Surrogate-model predictions

Calculations on v_Al-mediated Mn_Al diffusion in θ-Al2O3 (q=-2) with surrogate DFT-r2SCAN yield a migration barrier of 2.81 eV. With ML-DFT-HSE06, we obtain for a sodium–silicon defect pair (Na_In–Si_In) in c-In2O3 (remark: shallow levels aren't counted) an ε(+/2+) − E_v of 0.17 eV. With ML-predicted DFT-HSE06, we obtain for a gold–rhenium defect pair (Au_Si–Re_Si) in Si-I (remark: shallow levels aren't counted) an ε(+/2+) − E_v of 0.38 eV. With estimated DFT-HSE06, we obtain for an indium–sodium defect pair (In_Sn–Na_Sn) in α-SnO (#129) an E_bind (> 0 is attractive) for neutral pair from neutral constituents of 0.14 eV. Calculations on interstitial Cl next to interstitial Cr in 3C-SiC (F-43m) with estimated DFT-HSE06 yield an E_bind (> 0 is attractive) for Cl_i (q = -1) + Cr_i (q = +1) -> (Cl_i-Cr_i) (q = 0) of 1.43 eV. Calculations on a fluorine–molybdenum defect pair (F_O–Mo_Ti) in rutile TiO2 (#136) with ML-DFT-HSE06 (remark: shallow levels aren't counted) yield an ε(+/2+) − E_v of 2.78 eV. Calculations on As on Hf's site next to Mg on Si's site in HfSiO4 (I41/amd) with ML-estimated DFT-HSE06 yield an E_bind (> 0 is attractive) for As_Hf (q = +1) + Mg_Si (q = -2) -> (As_Hf-Mg_Si) (q = -1) of 1.59 eV. With ML-estimated DFT-HSE06, we obtain for a lanthanum–chlorine defect pair (La_Zr–Cl_i) in monoclinic ZrO2 an E_bind (> 0 is attractive) for La_Zr (q = 0) + Cl_i (q = +1) -> (La_Zr-Cl_i) (q = +1) of 0.95 eV. With ML-predicted DFT-HSE06, we obtain for a lithium–lutetium defect pair (Li_Ga–Lu_Ga) in zinc-blende GaP an E_bind (> 0 is attractive) for Li_Ga (q = 0) + Lu_Ga (q = 0) -> (Li_Ga-Lu_Ga) (q = 0) of 0.26 eV. With ML-predicted DFT-HSE06, we obtain for a rhenium–tin defect pair (Re_Ge–Sn_Ge) in zinc-blende Si0.5Ge0.5 (#216) (atomically ordered alloy) (remark: shallow levels aren't counted) an E_c − ε(0/+) of 0.19 eV. Calculations on As on N's site next to a vacancy of N in wurtzite AlN (P63mc) with ML-estimated DFT-HSE06 (remark: shallow levels aren't counted) yield an ε(2+/3+) − E_v of 0.92 eV. With ML-DFT-HSE06, we obtain for a beryllium–vacancy defect pair (Be_La–v_La) in rhombohedral AlLaO3 (remark: shallow levels aren't counted) an E_c − ε(-/0) of 4.73 eV.